Estimates, from a fitted model

compound | ML-estimated heat conductivity [W m⁻¹ K⁻¹]
InSeClO3, 2.01
Cu3NbS3.76Se0.24, 3.37
K2Na2PdPtO5, 2.23
Na9Sb5PbO14, 1.34
Ca3GaSb3, 1.48
CeMn4Sb12 (Im-3, no. 204), 1.69
K0.75Na2.25PS3O, 0.82
Ga4HgSe7, 1.15
Tl3Si9Rh13Pb5, 16.3
Rb3Tb10Ge4Cl21, 0.86
LiB2AgSe4, 1.48
Cd0.72Mn0.28Te, 1.85
CaRu5As3, 8.8
Al2CrSb2, 3.53
NaLaI4O12, 1.02
Zn2Se (Pn-3m, no. 224), 5.6